Values estimated by a neural network for possibly hypothetical materials

compound  space group  method  result
LaYAl$_4$  F$\bar{4}$3m  ML-r2SCAN, quasi-harmonic to first order  direction-averaged linear expansion coefficient α$_L$(300 K) computed with the r2SCAN functional 11.5 ppm/°C
O$_5$Ge$_3$  I4/mcm  ML-r²SCAN  direction-averaged coefficient of linear thermal expansion (CLTE) at 300 K 8.7 ppm/°C
Ti$_2$MoSi$_2$  P4/mbm  ML-r2SCAN, quasi-harmonic to first order  direction-averaged linear expansion coefficient α$_L$(300 K) computed with the r2SCAN functional 7.1 ppm/°C
BaMg$_2$Sb$_2$  P$\bar{3}$m1  ML-r²SCAN  direction-averaged coefficient of linear thermal expansion (CLTE) at 300 K 12.5 ppm/°C
B$_3$S$_3$N  C2/m  ML-r2SCAN, quasi-harmonic to first order  direction-averaged linear expansion coefficient α$_L$(300 K) computed with the r2SCAN functional 9.0 ppm/°C
CaNi$_{15}$O$_{16}$  Cmmm  ML-r2SCAN, quasi-harmonic to first order  direction-averaged linear expansion coefficient α$_L$(300 K) computed with the r2SCAN functional 9.8 ppm/°C
RuFe$_3$Cu$_{16}$Al$_4$  P1  ML-r2SCAN, quasi-harmonic to first order  direction-averaged linear expansion coefficient α$_L$(300 K) computed with the r2SCAN functional 13.7 ppm/°C
sodium triniobate (NaNb$_3$O$_8$)  P2$_1$/c  ML-r2SCAN, quasi-harmonic to first order  direction-averaged linear expansion coefficient α$_L$(300 K) computed with the r2SCAN functional 7.7 ppm/°C
CuSiAsSe  R3m  ML-r²SCAN  direction-averaged coefficient of linear thermal expansion (CLTE) at 300 K 7.9 ppm/°C
LaZr$_{10}$Si$_3$N$_{18}$  Cmcm  ML-r2SCAN, quasi-harmonic to first order  direction-averaged linear expansion coefficient α$_L$(300 K) computed with the r2SCAN functional 6.5 ppm/°C
CeZr$_3$O$_8$  P1  ML-r²SCAN  direction-averaged coefficient of linear thermal expansion (CLTE) at 300 K 8.1 ppm/°C
Ti$_2$ScP  P6$_3$/mmc  ML-r2SCAN, quasi-harmonic to first order  direction-averaged linear expansion coefficient α$_L$(300 K) computed with the r2SCAN functional 8.7 ppm/°C